Calculated results with some random noise added

approximate HSE06 run on monoclinic HfO2 (space group P21/c), Mg on Hf's site next to Mg on Hf's site (remark: the host may rearrange around Mg_Hf–Mg_Hf(0)) finished: Eb (Mg(Hf)^× + Mg(Hf)^× → (Mg(Hf)-Mg(Hf))^×, positive if bound) = 0.62 eV